# Properties predicted by machine learning for real and hypothetical materials (not simulated directly)

Within ML-DFT-r2SCAN, MgIrSn3 [P4/mbm] is found to have a highest plasma frequency of 3.99 eV.
Within ML-DFT-r2SCAN, ordered Sr0.25Ca0.75MnAs1.5P0.5 [Pmn2_1, No. 31] is found to have a highest plasma frequency of 2.29 eV.
Co1 La2 Te1 Zn1 [P4/mmm, No. 123] was studied in ML-r2SCAN+rVV10, where its highest plasma frequency equals 3.76 eV.
Hf1 La1 Mo1 Se4 [C2/m, No. 12] was studied in ML-r2SCAN+rVV10, where its highest plasma frequency equals 2.53 eV.
Y2SrZn2 [Cmmm] was studied in ML-DFT-r2SCAN, where its highest plasma frequency equals 3.66 eV.
Hf6 Pd1 Zn2 [P-62m, No. 189] was studied in ML-DFT-r2SCAN, where its highest plasma frequency equals 4.87 eV.
B2 In1 Nb3 [P6_3/mmc, No. 194] was studied in ML-DFT-r2SCAN, where its highest plasma frequency equals 2.99 eV.
Ca2 Ga2 Ge1 Sr1 [Cmcm, No. 63] was studied in ML-DFT-r2SCAN, where its highest plasma frequency equals 3.50 eV.
Al1 Co4 Si3 Sr2 [P4mm, No. 99] was studied in ML-DFT-r2SCAN, where its highest plasma frequency equals 3.55 eV.
Within ML-DFT-r2SCAN, Zn5PdCu4 [P4/mmm] is found to have a highest plasma frequency of 8.53 eV.
Ca2 Cu4 Ge3 Ti1 [P-4m2, No. 115] was studied in ML-DFT-r2SCAN, where its highest plasma frequency equals 3.38 eV.
Zr6W2Mo [C2/m] was studied in ML-DFT-r2SCAN, where its highest plasma frequency equals 4.33 eV.
Within ML-DFT-r2SCAN, Cr2 Nb1 Ni9 [R32, No. 155] is found to have a highest plasma frequency of 2.28 eV.
Within ML-DFT-r2SCAN, Al6 Pt1 Zn5 [Cmmm, No. 65] is found to have a highest plasma frequency of 7.38 eV.
Within ML-DFT-r2SCAN, Mg2Sc6TaVAu6 [Amm2] is found to have a highest plasma frequency of 2.63 eV.
Co1 Rh4 Ta3 [Pmma, No. 51] was studied in ML-DFT-r2SCAN, where its highest plasma frequency equals 3.33 eV.
Within ML-DFT-r2SCAN, In1 Rh1 Zn2 [P4/mmm, No. 123] is found to have a highest plasma frequency of 6.86 eV.
YAuPdAl2 [I4mm] was studied in ML-DFT-r2SCAN, where its highest plasma frequency equals 6.30 eV.
Within ML-DFT-r2SCAN, Mg1 Ni2 Sr1 [R3m, No. 160] is found to have a highest plasma frequency of 4.60 eV.
Co2 In5 Sc4 [P2/m, No. 10] was studied in ML-DFT-r2SCAN, where its highest plasma frequency equals 4.61 eV.
Dy3 Ir2 Si2 [Cmcm, No. 63] was studied in ML-DFT-r2SCAN, where its highest plasma frequency equals 3.48 eV.
Within ML-DFT-r2SCAN, Ir2 Mn1 Pt1 [P4/mmm, No. 123] is found to have a highest plasma frequency of 5.55 eV.
SnGa2 [P-3m1] was studied in ML-DFT-r2SCAN, where its highest plasma frequency equals 10.02 eV.
Within ML-DFT-r2SCAN, ordered NiGe0.125Si0.875 [P-1, No. 2] is found to have a highest plasma frequency of 5.00 eV.